A fitted model's guesses for possibly hypothetical materials (not simulated directly).

Pd (001)/BaO-terminated BaSnO3 (001) by ML-r2SCAN+rVV10 with HSE06 band edges => barrier height ΦBn 0.3 eV
Ta (110)/LiYF4 (112) by ML-r2SCAN+rVV10 with HSE06 band edges => barrier height ΦBn 3.6 eV
Pt(001) on LiYF4(112) (scheelite structure) by ML-r2SCAN+rVV10 with HSE06 band edges => barrier height ΦBn 5.1 eV
Ti (0001)/baddeleyite-structured ZrO2 (111) by ML-r2SCAN+rVV10 with HSE06 band edges => barrier height ΦBn 0.9 eV